Crystal  Symmetry  Theory  Remark  Estimated Eg [eV]
LaInO3  P63cm, No. 185  ML-r2SCANh  -  3.5
Ni4Cd  I4/m  ML-r2SCAN  -  0.0
La4CuAg3  P4/mmm  ML-r2SCAN  -  0.0
C11H11FB2O  P21, No. 4  ML-r2SCAN+rVV10  -  3.2
C10H10N2  P21  ML-r2SCAN+rVV10  -  3.3
Y12In5Cu3PdRh  Cmm2  ML-r2SCAN  -  0.0
K2LiCoF6  Fm-3m, No. 225  ML-r2SCAN+rVV10  -  2.0
VNi3  P63/mmc, No. 194  ML-r2SCAN  -  0.0
DyHo3Mg2Se8  P65, No. 170  ML-r2SCAN  4f levels left out  2.1
NbPdZn  P63/mmc, No. 194  ML-r2SCAN  -  0.0
LiPd2Cu2  R-3m  ML-r2SCAN  -  0.0
GaHf2NbO8  I-42m  ML-r2SCAN  -  3.3
La2ZrPd3Ga3  R-3, No. 148  ML-r2SCAN+rVV10  -  0.0
LiAgRuBr6  P-31c  ML-r2SCAN+rVV10  -  0.1
Y4O3N2  Cmcm, No. 63  ML-r2SCAN  -  1.7
Fe4GeBi3O12  P42/mmc, No. 131  ML-r2SCAN  -  0.1